Estimated by a model fitted to DFT

Within ML-estimated HSE06, the Al_Si substitutional defect adjacent to Bi occupying one Si site in 4H-SiC is found to have a Fermi-level-dependent binding energy at the conduction band's bottom of -0.29 eV.
Within ML-estimated HSE06, yttrium at a silicon site beside silicon replacing a nitrogen atom in beta-Si3N4 is found to have a stabilization energy of the pair in Si_N(-1) + Y_Si(-1) → Si_N–Y_Si(-2) of -0.69 eV.
A single Li interstitial next to an interstitial Cu atom in HfO2 (Pca21) was studied in ML-predicted HSE06, where its binding energy of the neutral pair equals 1.45 eV.
A complex of Au at a site normally held by Si and one Cl atom in an interstitial position at nearest-neighbour separation in diamond cubic Si was studied in estimated HSE06, where its binding energy of the pair in charge state +1 equals 0.85 eV.
Within estimated HSE06, the Hf_Ga substitutional defect and the Be_Ga substitutional defect side by side in wurtzite GaN is found to have a binding energy of the pair in charge state 0 of 0.59 eV.